Properties predicted by machine learning:

When TlBiHg₂Cl₆ (space group No. 148) is calculated with ML-r2SCAN+rVV10, the m_h* along c is 1.41 mₑ.
When Ba₂CdNpS₅ (space group No. 36) is calculated with ML-r2SCAN+rVV10, the m_h* along c is 3.9 mₑ.
We ran ML-r2SCAN+rVV10 on K₆Li₅Al₃Sn₂Br₂₄ (space group No. 164) and found that its m_h* along c is 8.0 mₑ.
We ran ML-r2SCAN on Rb₂IrF₆ (space group No. 164) and found that its m_h* along c is 21.6 mₑ.
We ran ML-r2SCAN+rVV10 on lead diselenide (PbSe₂) (space group No. 58) and found that its m_h* along c is 0.46 mₑ.
We ran ML-r2SCAN+rVV10 on K3Rb3Te4Pt6S14 (space group Amm2) and found that its m_h* along c is 1.30 mₑ.
We ran ML-r2SCAN on Cs₃AgMo₂O₈ (space group No. 164) and found that its m_h* along c is 14.3 mₑ.
We ran ML-r2SCAN on BH₄PdF₃ (space group No. 115) and found that its m_h* along c is 0.80 mₑ.
When BaTb2S4 (space group Pnma) is calculated with ML-r2SCAN+rVV10, the m_h* along c is 1.59 mₑ.
We ran ML-r2SCAN+rVV10 on Cs₆CuI₂Br₃ (space group No. 12) and found that its m_h* along c is 10.3 mₑ.
When Bi₆ZnP₂O₁₄F₂ (space group No. 15) is calculated with ML-r2SCAN, the m_h* along c is 3.1 mₑ.
We ran ML-r2SCAN on Na₄ZnU₃N₈ (space group No. 6) and found that its m_h* along c is 3.6 mₑ.
When CsRb2LiO2 (space group Pnnm) is calculated with ML-r2SCAN+rVV10, the m_h* along c is 5.0 mₑ.
When Cs₂LiAsO₄ (space group No. 4) is calculated with ML-r2SCAN, the m_h* along c is 12.5 mₑ.
When Rb₅I₄Br (space group No. 71) is calculated with ML-r2SCAN+rVV10, the m_h* along c is 5.2 mₑ.
We ran ML-r2SCAN+rVV10 on Cs₃ZnI₅ (space group No. 140) and found that its m_h* along c is 3.1 mₑ.
When Cs₂BaI₂Cl₂ (space group No. 139) is calculated with ML-r2SCAN+rVV10, the m_h* along c is 4.8 mₑ.
When Rb₂Ge₂SbP (space group No. 156) is calculated with ML-r2SCAN+rVV10, the m_h* along c is 0.56 mₑ.
We ran ML-r2SCAN on rubidium hexachlorozirconate (Rb₂ZrCl₆) (space group No. 164) and found that its m_h* along c is 1.53 mₑ.
When TlCoZrS₃ (space group No. 11) is calculated with ML-r2SCAN, the m_h* along c is 5.1 mₑ.
We ran ML-r2SCAN on Na₃La(BO₃)₂ (space group No. 58) and found that its m_h* along c is 6.0 mₑ.
When Cs2VNSe2 (space group C2/m) is calculated with ML-r2SCAN+rVV10, the m_h* along c is 1.25 mₑ.
When TlCl₂ (space group No. 139) is calculated with ML-r2SCAN+rVV10, the m_h* along c is 1.27 mₑ.
When Tl2CuMnS4 (space group Fddd) is calculated with ML-r2SCAN+rVV10, the m_h* along c is 2.43 mₑ.
We ran ML-r2SCAN+U on Zn3SnO4 (space group I-42m) and found that its m_h* along c is 1.68 mₑ.
We ran ML-r2SCAN on AgAlSnS4 (space group Imma) and found that its m_h* along c is 1.25 mₑ.
When AgGdCr₂O₈ (space group No. 82) is calculated with ML-r2SCAN, the m_h* along c is 16.8 mₑ.
We ran ML-r2SCAN+rVV10 on NaTPB (C₂₄H₂₀BNa) (space group No. 72) and found that its m_h* along c is 6.5 mₑ.
We ran ML-r2SCAN+rVV10 on Cs2FeSe2 (space group Ibam) and found that its m_h* along c is 5.1 mₑ.
We ran ML-r2SCAN on Ba₄AlWReO₁₂ (space group No. 160) and found that its m_h* along c is 10.5 mₑ.
When YMoSbO₆ (space group No. 163) is calculated with ML-r2SCAN+U, the m_h* along c is 8.9 mₑ.
When Sr₂CaF₆ (space group No. 71) is calculated with ML-r2SCAN, the m_h* along c is 5.1 mₑ.